Surrogate-model predictions

WSe2 in P63/mmc, Ti migration by the interstitial mechanism, bulk 2H, charge +1 | ML-estimated r2SCAN meta-GGA | migration barrier: 1.66 eV
SiC (carborundum) in F-43m, vacancy-assisted diffusion of substitutional Mo on Si sites, 3C, charge state +3 | ML-estimated r2SCAN meta-GGA | migration barrier: 5.58 eV
HfO2 (hafnium(IV) oxide) in Pca2_1, Pd hopping between interstitial positions, polar orthorhombic, charge state +2 | surrogate HSE06 hybrid DFT | migration barrier: 2.34 eV
LiTaO3 (lithium metatantalate) in R3c, Al hopping between interstitial positions, rhombohedral, charge state +1 | estimated HSE06 hybrid DFT | migration barrier: 1.46 eV
LaAlO3 in R-3c, Fe migration by the interstitial mechanism, rhombohedral, charge +1 | surrogate r2SCAN meta-GGA | migration barrier: 1.76 eV
Al2O3 (aluminum(III) oxide) in C2/m, F hopping between interstitial positions, θ-phase, charge state +1 | estimated r2SCAN meta-GGA | migration barrier: 1.36 eV
Ta (elemental tantalum) in Im-3m, vacancy-assisted diffusion of substitutional N on Ta sites, bcc | ML-predicted r2SCAN meta-GGA | migration barrier: 1.48 eV
Si (elemental silicon), Ta hopping between interstitial positions, charge state +3 | surrogate r2SCAN meta-GGA | migration barrier: 1.9 eV
Y3Al5O12 (yttrium aluminium garnet) in Ia-3d, I hopping between interstitial positions, garnet, charge state +1 | ML-HSE06 hybrid DFT | migration barrier: 1.07 eV
ZrO2 (zirconium(IV) oxide) in P4_2/nmc, vacancy-assisted diffusion of substitutional Se on O sites, tetragonal, charge state +2 | estimated r2SCAN meta-GGA | migration barrier: 1.89 eV
MgO (magnesium monoxide), vacancy-assisted diffusion of substitutional I on O sites, charge state +3 | surrogate HSE06 hybrid DFT | migration barrier: 2.91 eV
GaAs (gallium monoarsenide), Sc hopping between interstitial positions, charge state +3 | estimated r2SCAN meta-GGA | migration barrier: 1.47 eV
Si3N4 (trisilicon tetranitride) in P6_3/m, Hf hopping between interstitial positions, β-phase, charge state 0 | ML-estimated r2SCAN meta-GGA | migration barrier: 1.01 eV
CaF2 in Fm-3m, Ge migration by the interstitial mechanism, fluorite-type, charge 0 | estimated r2SCAN meta-GGA | migration barrier: 0.76 eV
InP in F-43m, Ru migration by the interstitial mechanism, zinc-blende, charge +2 | ML-r2SCAN meta-GGA | migration barrier: 1.36 eV
GaP (gallium monophosphide), Br hopping between interstitial positions, charge state +3 | ML-r2SCAN meta-GGA | migration barrier: 1.67 eV
SiGe in F-43m, Re migration by the interstitial mechanism, ordered zinc-blende, charge +2 | ML-HSE06 hybrid DFT | migration barrier: 1.5 eV
AlAs (aluminium arsenide), vacancy-assisted diffusion of substitutional C on As sites, charge state 0 | ML-estimated r2SCAN meta-GGA | migration barrier: 2.61 eV
CdTe (cadmium(II) telluride), vacancy-assisted diffusion of substitutional N on Te sites, charge state +1 | ML-predicted r2SCAN meta-GGA | migration barrier: 1.48 eV
TiC (titanium(IV) carbide) in Fm-3m, vacancy-assisted diffusion of substitutional Ge on Ti sites, rock-salt | ML-r2SCAN meta-GGA | migration barrier: 4.83 eV
Y2O3 (yttrium sesquioxide) in Ia-3, Ar hopping between interstitial positions, bixbyite, charge state 0 | ML-estimated r2SCAN meta-GGA | migration barrier: 1.38 eV
ZrSiO4 (zirconium(IV) silicate) in I4_1/amd, Te hopping between interstitial positions, zircon-type, charge state +2 | ML-estimated r2SCAN meta-GGA | migration barrier: 1.02 eV
C in Fd-3m, Re migration by the vacancy mechanism, diamond-cubic, on C's site, paired with a vacancy of C, charge -1 | ML-estimated r2SCAN meta-GGA | migration barrier: 8.33 eV
WS2 (tungsten(IV) sulfide) in P6_3/mmc, Hf hopping between interstitial positions, bulk 2H, charge state +1 | surrogate HSE06 hybrid DFT | migration barrier: 1.71 eV